Estimates, from a fitted model

# ML-estimated formation enthalpy [eV/atom]; ML-estimated Debye temperature θ_D [K]; ML-estimated volume per atom [Å³]; ML-estimated thermal conductivity [W/(m K)]
Ba3N2 | -0.67 164 28 1.1
LiMgNbO4 | -2.90 562 10.8 2.8
MgRh3 | -0.23 368 14.4 44
NaGa | -0.17 262 22 6.8
Na2Mn2Sb5P3 | -0.28 233 23 1.7
AlIO | -2.20 240 23 4.0
Li2Ru3O7 | -1.46 440 10.5 4.6
NbAl0.52Ni1.48 | -0.38 383 13.6 12
Ba5Si8S21 | -1.45 261 25 1.4
AlCH2LiO5 | -2.07 549 9.3 2.3
KCl0.13Br0.87 | -2.06 176 35 2.6
Ti0.9O0.1N0.98 | -1.80 810 9.6 27
Sm5O4 | -2.81 321 17.7 8
Mn3Se2 | -0.52 260 18.3 3.3
AsCl7 | -0.54 152 28 1.4
BaI2(H2Sr)2 | -1.16 212 23 1.4
SmFeS3 | -1.48 308 19.4 1.5
Pr3Si2Se8Cl | -1.53 224 26 0.69
CeB2 | -0.70 547 12.8 32
YGa4 | -0.47 292 19.2 22
Br3N | 0.20 121 30 1.3
Pd5Pt | -0.02 267 14.8 59
Ag2Cu | 0.04 251 15.3 330
I4/mcm Ta5Au3 | -0.11 241 17.5 15
AsAuO4 | -0.82 201 15.0 7.0
RbGe2 | -0.21 202 30 5.7
Tl2IrO3 | -0.80 173 16.8 2.2
promethium sesquisulfide | -2.36 309 23 2.0
Dy2HgO4 | -2.93 275 14.9 2.7
LaMg13 | -0.05 360 25 34
MnFeO3 | -1.87 532 10.2 6.5
trigonal SbS (No. 164) | -0.25 207 25 1.3